# Learned estimates of DFT results for materials that may not exist (not first-principles results)

compound, symmetry, theory, reciprocal dispersive power
InBiO2Se, Cmcm, ML-r2SCAN shifted to the HSE06 gap, 9.7
tetragonal AuF4Sr, I4/mcm, ML-r2SCAN shifted to the HSE06 gap, 21.2